Estimates for ideal, clean interfaces

| compound | functional | remark | work of separation [J/m²] |
|---|---|---|---|
| Fm-3m ZrN(100) on Pnma GeS(100) | ML-r2SCAN+rVV10 | this method failed a lab check: work of separation | 1 |
| Fm-3m TaN(100) on P-3m1 MgI2(01-11) | ML-r2SCAN+rVV10 | this method failed a lab check: work of separation | 0.6 |
| monoclinic MoTe2(001) on top of NdHg(111) | ML-r2SCAN+rVV10 | - | 1.3 |
| ZrNi3(10-10) on top of AuZn(110) | ML-r2SCAN+rVV10 | - | 3.4 |